tetragonal RbMn6O12 (I4/m, #87) / ML-HSE06 / predicted energy band gap 0.16 eV